Estimates from a network trained on simulations.

1. La$_2$Ge$_4$Se$_4$S$_3$ in P4/mmm, #123: ML-r²SCAN Debye temperature θ$_D$ from the average phonon frequency 270 K
2. Sr$_2$GaBP in R-3m, #166: ML-r²SCAN Debye temperature θ$_D$ from the average phonon frequency 415 K
3. ZrAg in P4/nmm, #129: ML-r²SCAN Debye temperature θ$_D$ from the average phonon frequency 254 K
4. BaLa$_2$O$_4$ in Pnma, #62: ML-r²SCAN Debye temperature θ$_D$ from the average phonon frequency 427 K
5. CoTi$_3$S$_6$ in P-31c, #163: ML-r²SCAN Debye temperature θ$_D$ from the average phonon frequency 450 K
6. CdGa$_4$Sb$_4$Te in R3m, #160: ML-r2SCAN+rVV10 Debye temperature θ$_D$ from the average phonon frequency 261 K
7. MnCaO3 in R-3: ML-r2SCAN+rVV10 Debye temperature θ$_D$ from the average phonon frequency 731 K
8. Zn$_3$Pt$_{20}$P$_6$ in Fm-3m, #225: ML-r²SCAN Debye temperature θ$_D$ from the average phonon frequency 294 K
9. Ba2AuN in R-3m: ML-r2SCAN+rVV10 Debye temperature θ$_D$ from the average phonon frequency 223 K
10. La$_3$CuO$_5$ in P6$_3$/mmc, #194: ML-r²SCAN Debye temperature θ$_D$ from the average phonon frequency 490 K
11. beta-HfB$_2$O$_5$: ML-r²SCAN Debye temperature θ$_D$ from the average phonon frequency 1153 K
12. NdK$_{3}$As$_{2}$S$_{8}$ in C2/c: ML-r2SCAN+rVV10 Debye temperature θ$_D$ from the average phonon frequency 359 K
13. ZnFe2(SO4)2F2 in P1: ML-r2SCAN+U Debye temperature θ$_D$ from the average phonon frequency 845 K
14. Tl$_3$CrIn$_2$Se$_6$ in P31m, #157: ML-r2SCAN+rVV10 Debye temperature θ$_D$ from the average phonon frequency 205 K
15. CuBi2Sb2O9 in Cmc21: ML-r²SCAN Debye temperature θ$_D$ from the average phonon frequency 649 K
16. LuY$_{2}$EuNaF$_{12}$ in C2, monoclinic: ML-r²SCAN Debye temperature θ$_D$ from the average phonon frequency 463 K